Neural-network predictions for known or invented materials:

an ML model of the study of adsorption in HSE06+D4 (starting from r²SCAN+rVV10's structures) gives the (0001) surface plane of rhombohedral iron cadmium silicide (Fe13Cd2Si4) in R-3m, No. 166 an adsorption energy of S by HSE06+D4 of -1.35 eV.